crystal; space group; theory; atomisation energy per atom [eV/atom]
AgCa4Cr2Si; #166; ML-r2SCAN meta-GGA; 3.0